Estimates, from a fitted model

Each compound, then its ML-estimated band gap [eV]
Cs0.8K0.2Tb2Ag3Se5 1.7
ScCdAgS3 2.1
cubic LiRh2Se3.69Te0.31 (Fd-3m) 0.64
Ba0.2Sr1.8MgB2O6 7.0
Rb2Sn0.86In0.14I5.91 1.3
Rb4HgBr6 3.7
Cu2Sn0.4Ge0.6S3 1.4
La9Nd3Ho4Se18S6 1.6
ZrZn3Ga6Se13S 2.4
BaSb2S5 2.1
Ag2ZnGe0.9Si0.1Se4 1.7
SbOsAl 0.70
Ag2Al2GeS6 3.0
ZrC3Cl16 4.6
Bi3As2NO11 3.3
Ca1.9Sr0.1Mn3O8 1.7